According to ML-DFT-PBEsol, NiPt3In4 in Im-3m has an intrinsic resistivity at 300 K of 12.0 micro-ohm cm.

At the ML-DFT (r2SCAN) level, Ho₂GeW₆ in Cmmm shows an intrinsic resistivity at 300 K of 37.4 micro-ohm cm.

According to ML-DFT (r2SCAN), Co2Ni13Pt3 in Pnc2 has an intrinsic resistivity at 300 K of 5.1 micro-ohm cm.

According to ML-DFT-PBEsol, NiCuW₂ in Cmme has an intrinsic resistivity at 300 K of 13.8 micro-ohm cm.

At the ML-DFT-PBEsol level, Fe₂Pt in Cmmm shows an intrinsic resistivity at 300 K of 5.6 micro-ohm cm.

According to ML-DFT (r2SCAN), Ho₄RhGa₁₂ in Im3̄m has an intrinsic resistivity at 300 K of 25.7 micro-ohm cm.

At the ML-DFT (r2SCAN) level, CaZrSb₂ in Fd3̄m shows an intrinsic resistivity at 300 K of 34.9 micro-ohm cm.

At the ML-DFT (r2SCAN) level, NiMoSb4 in P63/mmc shows an intrinsic resistivity at 300 K of 60 micro-ohm cm.

According to ML-DFT-PBEsol, MnFePt₆ in Fm3̄m has an intrinsic resistivity at 300 K of 12.7 micro-ohm cm.

At the ML-DFT (r2SCAN) level, YAu₂Rh₃ in I4/mmm shows an intrinsic resistivity at 300 K of 28.5 micro-ohm cm.

At the ML-DFT (r2SCAN) level, Dy₄Au₇Si₆ in Im3̄m shows an intrinsic resistivity at 300 K of 52 micro-ohm cm.

According to ML-DFT (r2SCAN), Ca₇YCo₈Cu₃₂ in P1̄ has an intrinsic resistivity at 300 K of 19.2 micro-ohm cm.

At the ML-PBEsol+SOC level, CaYAl in P63/mmc shows an intrinsic resistivity at 300 K of 70 micro-ohm cm.

At the ML-DFT (r2SCAN) level, Rb8Ti5Tl11In3 in I4mm shows an intrinsic resistivity at 300 K of 152 micro-ohm cm.

At the ML-DFT-PBEsol level, SrCo₂Si₂ in I4/mmm shows an intrinsic resistivity at 300 K of 14.3 micro-ohm cm.

According to ML-DFT (r2SCAN), Zr₃AlC₂ in P6₃/mmc has an intrinsic resistivity at 300 K of 27.3 micro-ohm cm.

At the ML-DFT (r2SCAN) level, CaZnGa2 in Pnma shows an intrinsic resistivity at 300 K of 36.7 micro-ohm cm.

According to ML-DFT (r2SCAN), YZn₂ in P6₃/mmc has an intrinsic resistivity at 300 K of 58 micro-ohm cm.

At the ML-DFT-PBEsol level, Mn₂CoIn in I4/mmm shows an intrinsic resistivity at 300 K of 41.1 micro-ohm cm.

According to ML-DFT-PBEsol, Sc₂OsC₂ in Pnma has an intrinsic resistivity at 300 K of 50 micro-ohm cm.

At the ML-DFT (r2SCAN) level, PrRuSi in Pnma shows an intrinsic resistivity at 300 K of 101 micro-ohm cm.

At the ML-PBEsol+SOC level, CdBi₂ in I4₁22 shows an intrinsic resistivity at 300 K of 85 micro-ohm cm.

At the ML-DFT-PBEsol level, Sr₄Pd₅Au₅ in Cmcm shows an intrinsic resistivity at 300 K of 20.1 micro-ohm cm.

According to ML-DFT-PBEsol, Nb3Sn in P42/n has an intrinsic resistivity at 300 K of 179 micro-ohm cm.

According to ML-PBEsol+SOC, Cr₃Ca₂S₂ in I2₁3 has an intrinsic resistivity at 300 K of 129 micro-ohm cm.

According to ML-PBEsol+SOC, LaRhSb in I4₁md has an intrinsic resistivity at 300 K of 109 micro-ohm cm.

At the ML-DFT (r2SCAN) level, Yb₄Ni₁₃C₄ in Cmmm shows an intrinsic resistivity at 300 K of 56 micro-ohm cm.

According to ML-DFT-PBEsol, Ti4IrN2 in Cmcm has an intrinsic resistivity at 300 K of 36.2 micro-ohm cm.

At the ML-DFT (r2SCAN) level, Sc₁₃Tl₂Ag₆Sb₂Se₁₀ in C222₁ shows an intrinsic resistivity at 300 K of 74 micro-ohm cm.

At the ML-DFT (r2SCAN) level, Y5Cu3Si5Ni2As5 in P2/m shows an intrinsic resistivity at 300 K of 33.7 micro-ohm cm.

At the ML-DFT (r2SCAN) level, BeNb4V8Mo9Pt2 in P3m1 shows an intrinsic resistivity at 300 K of 27.8 micro-ohm cm.

At the ML-DFT (r2SCAN) level, CaZn₂Al₂Ge₂ in P6̄m2 shows an intrinsic resistivity at 300 K of 24.4 micro-ohm cm.